Properties predicted by machine learning for known or invented materials (not first-principles results):

1. VTaSi4 (P6/mmm): ML-DFT-r2SCAN bare plasma frequency ω_pl 4.32 eV
2. CaYMg2Zn5Rh (Pm): ML-DFT-r2SCAN bare plasma frequency ω_pl 4.09 eV
3. Tl4Ga3Sn3Pd2 (P21/m): ML-DFT-r2SCAN bare plasma frequency ω_pl 4.37 eV
4. CrNi5Al6 (Cmmm): ML-DFT-r2SCAN bare plasma frequency ω_pl 3.93 eV
5. intermetallic Ba₄Co₃Sn₂Bi₉ (Cm): ML-r2SCAN+rVV10 bare plasma frequency ω_pl 2.12 eV
6. Ti₂PdAs₂ (titanium palladium arsenide) (P6₃/mmc): ML-DFT-r2SCAN bare plasma frequency ω_pl 1.93 eV
7. intermetallic Mg₂Zr₂Bi₃ (P2/m): ML-DFT-r2SCAN bare plasma frequency ω_pl 2.54 eV
8. Ta3Ru8Al3Sn2 (R-3m): ML-r2SCAN+rVV10 bare plasma frequency ω_pl 1.56 eV